Neural-network predictions for known or invented materials (not calculations)

Fe-doped Ti at 700 K | ML-DFT-r2SCAN | free energy of segregation to grain boundaries: -0.38 eV
Tc in hcp Co at 900 K | ML-DFT-r2SCAN | free energy of segregation to grain boundaries: -0.22 eV
Zn-doped Ag at 750 K | ML-DFT-r2SCAN | free energy of segregation to grain boundaries: -0.14 eV
Au in Cu at 500 K | ML-DFT-r2SCAN | free energy of segregation to grain boundaries: -0.33 eV
Pt solute in hcp Co at 650 K | ML-DFT-r2SCAN | free energy of segregation to grain boundaries: -0.24 eV
V-doped Al at 900 K | ML-DFT-r2SCAN | free energy of segregation to grain boundaries: -0.21 eV
Mn-doped Cu at 700 K | ML-DFT-r2SCAN | free energy of segregation to grain boundaries: -0.23 eV
Au-doped Ru at 600 K | ML-DFT-r2SCAN | free energy of segregation to grain boundaries: -0.70 eV
K-doped Ag at 600 K | ML-DFT-r2SCAN | free energy of segregation to grain boundaries: -0.82 eV
Mn in Ni at 900 K | ML-DFT-r2SCAN | free energy of segregation to grain boundaries: -0.21 eV
O-doped Ru at 550 K | ML-DFT-r2SCAN | free energy of segregation to grain boundaries: -1.47 eV
Ni-doped Ti at 650 K | ML-DFT-r2SCAN | free energy of segregation to grain boundaries: -0.63 eV
Bi-doped Cu at 500 K | ML-DFT-r2SCAN | free energy of segregation to grain boundaries: -1.04 eV
Y-doped W at 500 K | ML-DFT-r2SCAN | free energy of segregation to grain boundaries: -1.87 eV
N-doped Al at 900 K | ML-DFT-r2SCAN | free energy of segregation to grain boundaries: -0.31 eV
Mo-doped Al at 450 K | ML-DFT-r2SCAN | free energy of segregation to grain boundaries: -0.36 eV
Hf in Cu at 500 K | ML-DFT-r2SCAN | free energy of segregation to grain boundaries: -0.86 eV
Pd in Ti at 750 K | ML-DFT-r2SCAN | free energy of segregation to grain boundaries: -0.32 eV
La-doped Ag at 550 K | ML-DFT-r2SCAN | free energy of segregation to grain boundaries: -0.94 eV
Cr-doped Co at 500 K | ML-DFT-r2SCAN | free energy of segregation to grain boundaries: -0.21 eV
Ru in Ti at 500 K | ML-DFT-r2SCAN | free energy of segregation to grain boundaries: -0.54 eV
Hf in Al at 750 K | ML-DFT-r2SCAN | free energy of segregation to grain boundaries: -0.32 eV
Na-doped Ag at 750 K | ML-DFT-r2SCAN | free energy of segregation to grain boundaries: -0.24 eV
Ba-doped Ag at 450 K | ML-DFT-r2SCAN | free energy of segregation to grain boundaries: -1.43 eV
Ba-doped Al at 400 K | ML-DFT-r2SCAN | free energy of segregation to grain boundaries: -2.27 eV
La-doped Pt at 550 K | ML-DFT-r2SCAN | free energy of segregation to grain boundaries: -1.41 eV
Y-doped Rh at 650 K | ML-DFT-r2SCAN | free energy of segregation to grain boundaries: -1.19 eV
Rh in Cu at 700 K | ML-DFT-r2SCAN | free energy of segregation to grain boundaries: -0.13 eV
Pb-doped Ag at 600 K | ML-DFT-r2SCAN | free energy of segregation to grain boundaries: -0.30 eV
Ru in Ta at 400 K | ML-DFT-r2SCAN | free energy of segregation to grain boundaries: -0.47 eV
Sn-doped Co at 650 K | ML-DFT-r2SCAN | free energy of segregation to grain boundaries: -0.64 eV